Surrogate-model predictions

Calculations on 413 MAX phase AlTi₄N₃(0001)/cubic KMnF₃(111) with estimated r2SCAN+rVV10 (remark: this method failed a lab check: work of separation) yield a work of separation of 2.5 J m-2.
With estimated r2SCAN+rVV10, we obtain for cubic BaZrO₃(100)/cubic ZnAl₂O₄(100) a work of separation of 2.2 J m-2.
Calculations on monoclinic TaTe₂(201̄)/monoclinic ZnSiO₃(110) with estimated r2SCAN+rVV10 (remark: this method failed a lab check: work of separation) yield a work of separation of 0.4 J m-2.
With estimated r2SCAN+rVV10, we obtain for orthorhombic IrSi(101)/tetragonal Sn(100) a work of separation of 1.8 J m-2.
With estimated r2SCAN+rVV10, we obtain for wurtz-stannite Cu₂CdSiSe₄(010)/rhombohedral NaYS₂(0001) a work of separation of 0.4 J m-2.
Calculations on P63/mmc Zr(0001) on P63/mmc Li3P(10-10) with estimated r2SCAN+rVV10 (remark: this method failed a lab check: work of separation) yield a work of separation of 1.4 J m-2.
With estimated r2SCAN+rVV10, we obtain for cubic TmAu(110)/tetragonal CdSnAs₂(110) (remark: this method failed a lab check: work of separation) a work of separation of 1.8 J m-2.
With estimated r2SCAN+rVV10, we obtain for rhombohedral As(0001)/cubic C(111) (remark: this method failed a lab check: work of separation) a work of separation of 2.5 J m-2.
With estimated r2SCAN+rVV10, we obtain for monoclinic V₂Se₉(110)/tetragonal SnF₄(001) a work of separation of 0.2 J m-2.
Calculations on Pn-3m Cu2O(111) on Pnma TcP3(100) with estimated r2SCAN+rVV10 yield a work of separation of 1.8 J m-2.
Calculations on cubic ZrC(100)/CsCl-type LiTl(100) with estimated r2SCAN+rVV10 yield a work of separation of 1.9 J m-2.
Calculations on cubic LaS(100)/hexagonal MnTe(101̄0) with estimated r2SCAN+rVV10 (remark: this method failed a lab check: work of separation) yield a work of separation of 0.8 J m-2.